Output of a DFT surrogate for real and hypothetical materials.

Crystal & Functional & Remark & Result \\
\hline
GeSn (Sn content 12.5%)/Zn0.5625Mg0.4375S0.3125Se0.5Te0.1875 heterojunction on Zn0.75Cd0.25Se(001) & ML-HSE06 + spin-orbit coupling & this method failed a lab check & conduction band offset of Zn0.5625Mg0.4375S0.3125Se0.5Te0.1875 with respect to Ge0.875Sn0.125 0.47 eV \\
InGaAs (In content 81.25%)/InAsP (P content 12.5%) heterojunction on InAs0.5625P0.4375(110) & ML-HSE06 + spin-orbit coupling & this method failed a lab check & conduction band offset of InAs0.875P0.125 with respect to In0.8125Ga0.1875As 0.07 eV \\
ZnCdTe (Zn content 75%)/MgTe heterojunction on GaSb(110) & ML-HSE06 + spin-orbit coupling & this method failed a lab check & conduction band offset of MgTe with respect to Zn0.75Cd0.25Te 0.44 eV \\
AlAsSb (Sb content 37.5%)/GaSb heterojunction on GaSb(001) & ML-HSE06 + spin-orbit coupling & this method failed a lab check & conduction band offset of GaSb with respect to AlAs0.625Sb0.375 0.01 eV \\
InGaP (In content 12.5%)/Zn0.8125Hg0.125Mg0.0625Te heterojunction on InP(110) & ML-HSE06 + spin-orbit coupling & this method failed a lab check & conduction band offset of Zn0.8125Hg0.125Mg0.0625Te with respect to In0.125Ga0.875P 0.82 eV \\
In0.1875Al0.25Ga0.5625As/Zn0.6875Cd0.3125S0.8125Se0.1875 heterojunction on Ge(110) & ML-HSE06 + spin-orbit coupling & this method failed a lab check & conduction band offset of Zn0.6875Cd0.3125S0.8125Se0.1875 with respect to In0.1875Al0.25Ga0.5625As -0.32 eV \\
ZnCdSe (Zn content 43.75%)/InAlAs (In content 62.5%) heterojunction on Zn0.625Cd0.375Se(001) & ML-HSE06 + spin-orbit coupling & this method failed a lab check & conduction band offset of In0.625Al0.375As with respect to Zn0.4375Cd0.5625Se 0.23 eV \\
Zn0.75Cd0.25Se0.6875Te0.3125/Al0.625Ga0.375As0.4375Sb0.5625 heterojunction on InP(001) & ML-HSE06 + spin-orbit coupling & this method failed a lab check & conduction band offset of Al0.625Ga0.375As0.4375Sb0.5625 with respect to Zn0.75Cd0.25Se0.6875Te0.3125 0.62 eV \\
InAlP (In content 81.25%)/In0.3125Al0.6875As0.9375Sb0.0625 heterojunction on GaAs(110) & ML-HSE06 + spin-orbit coupling & this method failed a lab check & conduction band offset of In0.3125Al0.6875As0.9375Sb0.0625 with respect to In0.8125Al0.1875P 0.00 eV \\
AlSb/GaAs0.25Sb0.75 on InP(110) & ML-HSE06 + spin-orbit coupling & this method failed a lab check & conduction band offset of GaAs0.25Sb0.75 with respect to AlSb -0.03 eV \\
In0.625Al0.0625Ga0.3125As/In0.6875Ga0.3125As0.4375Sb0.5625 heterojunction on GaSb(110) & ML-HSE06 + spin-orbit coupling & this method failed a lab check & conduction band offset of In0.6875Ga0.3125As0.4375Sb0.5625 with respect to In0.625Al0.0625Ga0.3125As 0.44 eV \\
GeSn (Sn content 6.25%)/GaAsSb (Sb content 50%) heterojunction on AlAs0.875Sb0.125(001) & ML-HSE06 + spin-orbit coupling & this method failed a lab check & conduction band offset of GaAs0.5Sb0.5 with respect to Ge0.9375Sn0.0625 0.27 eV \\
InAlP (In content 93.75%)/AlGaSb (Al content 56.25%) heterojunction on In0.375Al0.625As(001) & ML-HSE06 + spin-orbit coupling & this method failed a lab check & conduction band offset of Al0.5625Ga0.4375Sb with respect to In0.9375Al0.0625P 0.43 eV \\
GaSb/Al0.875Ga0.125Sb on Al0.375Ga0.625Sb(001) & ML-HSE06 + spin-orbit coupling & this method failed a lab check & conduction band offset of Al0.875Ga0.125Sb with respect to GaSb 0.48 eV \\
Hg0.125Zn0.875S0.1875Se0.8125/Ge heterojunction on GaAs(110) & ML-HSE06 + spin-orbit coupling & this method failed a lab check & conduction band offset of Ge with respect to Hg0.125Zn0.875S0.1875Se0.8125 0.12 eV \\
InGaSb (In content 6.25%)/AlGaSb (Al content 93.75%) heterojunction on InAs(001) & ML-HSE06 + spin-orbit coupling & this method failed a lab check & conduction band offset of Al0.9375Ga0.0625Sb with respect to In0.0625Ga0.9375Sb 0.43 eV \\
InGaAs (In content 25%)/AlP heterojunction on InP(001) & ML-HSE06 + spin-orbit coupling & this method failed a lab check & conduction band offset of AlP with respect to In0.25Ga0.75As 0.19 eV \\
In0.25Al0.6875Ga0.0625As/GaAs on InP(001) & ML-HSE06 + spin-orbit coupling & this method failed a lab check & conduction band offset of GaAs with respect to In0.25Al0.6875Ga0.0625As -0.53 eV \\
Al0.125Ga0.875As0.1875Sb0.8125/InGaAs (In content 50%) heterojunction on GaSb(110) & ML-HSE06 + spin-orbit coupling & this method failed a lab check & conduction band offset of In0.5Ga0.5As with respect to Al0.125Ga0.875As0.1875Sb0.8125 -0.82 eV \\
AlAs0.3125Sb0.6875/In0.125Al0.875Sb on InP(001) & ML-HSE06 + spin-orbit coupling & this method failed a lab check & conduction band offset of In0.125Al0.875Sb with respect to AlAs0.3125Sb0.6875 -0.05 eV \\
Si/In0.25Al0.75P on Si(001) & ML-HSE06 + spin-orbit coupling & this method failed a lab check & conduction band offset of In0.25Al0.75P with respect to Si 0.16 eV \\
GaAsP (P content 6.25%)/InAlP (In content 62.5%) heterojunction on GaAs(001) & ML-HSE06 + spin-orbit coupling & this method failed a lab check & conduction band offset of In0.625Al0.375P with respect to GaAs0.9375P0.0625 0.26 eV \\
Si0.5625Ge0.3125Sn0.125/In0.375Al0.25Ga0.375As0.5625P0.4375 heterojunction on Si0.75Ge0.25(001) & ML-HSE06 + spin-orbit coupling & this method failed a lab check & conduction band offset of In0.375Al0.25Ga0.375As0.5625P0.4375 with respect to Si0.5625Ge0.3125Sn0.125 0.26 eV \\
In0.75Al0.25As0.3125P0.125Sb0.5625/CdTe heterojunction on CdTe(001) & ML-HSE06 + spin-orbit coupling & this method failed a lab check & conduction band offset of CdTe with respect to In0.75Al0.25As0.3125P0.125Sb0.5625 0.52 eV \\
AlAsP (P content 6.25%)/Al0.25Ga0.75As0.5625Sb0.4375 heterojunction on GaAs(001) & ML-HSE06 + spin-orbit coupling & this method failed a lab check & conduction band offset of Al0.25Ga0.75As0.5625Sb0.4375 with respect to AlAs0.9375P0.0625 0.26 eV \\
In0.125Al0.875As0.375P0.625/GaAs heterojunction on GaAs(001) & ML-HSE06 + spin-orbit coupling & this method failed a lab check & conduction band offset of GaAs with respect to In0.125Al0.875As0.375P0.625 0.07 eV \\
AlAsSb (Sb content 68.75%)/GaP heterojunction on InP(110) & ML-HSE06 + spin-orbit coupling & this method failed a lab check & conduction band offset of GaP with respect to AlAs0.3125Sb0.6875 -0.44 eV \\
Al0.125Ga0.875As0.375P0.625/AlAs heterojunction on In0.175Ga0.825As(001) & ML-HSE06 + spin-orbit coupling & this method failed a lab check & conduction band offset of AlAs with respect to Al0.125Ga0.875As0.375P0.625 -0.02 eV \\
InAs/HgMgS (Hg content 6.25%) heterojunction on Ge(110) & ML-HSE06 + spin-orbit coupling & this method failed a lab check & conduction band offset of Hg0.0625Mg0.9375S with respect to InAs 0.87 eV \\
InGaAs (In content 12.5%)/InAlP (In content 6.25%) heterojunction on GaAs(001) & ML-HSE06 + spin-orbit coupling & this method failed a lab check & conduction band offset of In0.0625Al0.9375P with respect to In0.125Ga0.875As -0.11 eV \\
InAs/MgSeTe (Te content 12.5%) heterojunction on GaSb(110) & ML-HSE06 + spin-orbit coupling & this method failed a lab check & conduction band offset of MgSe0.875Te0.125 with respect to InAs 1.28 eV \\
In0.75Al0.25As/GaAs on GaAs(001) & ML-HSE06 + spin-orbit coupling & this method failed a lab check & conduction band offset of GaAs with respect to In0.75Al0.25As 0.23 eV \\